* EuHg7Zn8Se8S8 (space group R3m), (11-20) surface: ML-r2SCAN E_vac − EF 4.75 eV
* Ca₂GaO₆Sb (010) surface (space group No. 14): ML-r²SCAN+U surface energy 1.50 J/m2
* amorphous Mo67Y33 oxynitride with 28% N: ML-r2SCAN (remark: a learned potential made the glass) total dielectric constant (electronic + ionic) 19.8
* SrCl2·2H2O (space group I-4m2), (100) surface: ML-r²SCAN+rVV10 E_vac − E_VBM 7.24 eV
* magnesium nitride chloride (Mg₂NCl) (space group No. 74), native Mg interstitial, in the growth environment that most promotes this defect: ML-r²SCAN with HSE06 band edges (remark: further charges may be stable) formation energy with the Fermi level at midgap 1.87 eV
* Ti4GaC2 (space group Cmcm), (130) surface: ML-RPBE E_ads(H) from RPBE -1.07 eV
* a-SiLiOx (Si:Li = 73:27): ML-r²SCAN+rVV10 (remark: a learned potential made the glass) energy of formation from the elements -2.88 eV per atom
* Bi₈SeSn (space group No. 44): ML-r²SCAN+rVV10 ΔEf -0.03 eV per atom
* KO₉P₃Pb (space group No. 2): ML-r2SCAN hole eff. mass 4.3 m₀
* In₀.₄₃₇₅Ga₀.₅₆₂₅As/InP heterostructure (substrate: In₀.₆₂₅Al₀.₃₇₅As(001)): ML-HSE06+SOC (remark: this method failed a lab check) VBO (first layer − the second layer) 0.46 eV
* LaMg2NbN4 (space group Pmn21), interstitial I, in the growth that favours it most: ML-r²SCAN with HSE06 band edges (remark: further charges may be stable) formation energy with the Fermi level at midgap 5.74 eV
* BaCu3Se4 (space group P21/c): ML-r2SCAN predicted energy gap 0.00 eV
* CeCuKTe₃ (space group No. 63): ML-r²SCAN+rVV10 average electron effective mass 29 m₀
* Ba₂HfN₄Sn (space group No. 10): ML-r2SCAN (remark: without LO-TO splitting) highest optical phonon frequency at Γ 613 1/cm
* Al₀.₀₆₂₅Ga₀.₉₃₇₅As₀.₇₅P₀.₂₅/InAs₀.₈₇₅P₀.₁₂₅ heterostructure (substrate: GaAs(001)): ML-HSE06+SOC (remark: this method failed a lab check) VBO (first layer − the second layer) -0.39 eV
* GaAs/In₀.₃₇₅Al₀.₂₅Ga₀.₃₇₅As₀.₁₂₅P₀.₈₇₅ heterostructure (substrate: GaAs(001)): ML-HSE06+SOC (remark: this method failed a lab check) CBO (second layer − the first layer) 0.29 eV